Neural-network predictions for real and hypothetical materials (not first-principles results)

ML-r2SCAN run on In in Im-3m, (211) surface finished: WF = 3.93 eV
ML-r2SCAN run on Al1 Nb1 O11 Sr3 V2 in C2/c, (100) surface plane finished: meta-GGA (r2SCAN) adsorption energy for *Cl = -1.72 eV
ML-r2SCAN run on C4 Mo4 Nb1 in I4/m, neutral Mo-site vacancy (V_{Mo}), at the Mo-rich extreme finished: formation energy = 2.83 eV
ML-r²SCAN with hybrid band edges run on a-Tb₀.₆Sn₀.₄O₁.₂₄N₀.₃₁/GaN insulator-semiconductor interface (remark: a learned potential made the glass; this method failed a lab check; 4f levels left out) finished: conduction-edge offset (barrier for electrons) = -0.01 eV
ML-r²SCAN+rVV10 with HSE06 band edges run on Na (110) on top of SrO (001) (rock salt type) finished: n-SBH = 1.42 eV
ML-r2SCAN run on TiNi2Ga on AlAs(110) finished: interfacial energy per unit area (γ_int) = 0.85 J m-2
ML-r²SCAN+U run on nickel(II) molybdate (NiMoO₄) in P2/c, (100) surface plane, from the bulk band edges finished: ionisation energy = 7.27 eV
ML-r2SCAN run on C1 Hf2 in R3̄m, (101̄7) surface plane finished: WF = 3.63 eV
ML-r²SCAN+rVV10 run on Cl6 K2 S1 in Fm3̄m finished: average electron effective mass = 0.54 mₑ
ML-r²SCAN+rVV10 with HSE06 band edges run on Pd₂Si (101̄0) on top of MgF₂ (110) (remark: this method failed a lab check) finished: n-SBH = 2.89 eV
ML-r²SCAN+rVV10 run on a-(Al₂O₃)₀.₂₇₁(Ta₂O₅)₀.₂₃₃(TiO₂)₀.₄₃₆(SiO₂)₀.₀₆ (remark: a learned potential made the glass) finished: ΔEf = -3.15 eV atom⁻¹
an ML model of the study of a defect (r²SCAN, against HSE06's band edges) run on BaPTe3 in P21/c, Gd on Ba's site (remark: further charges may be stable) finished: defect formation energy at mid-gap under the most favorable growth conditions = 0.82 eV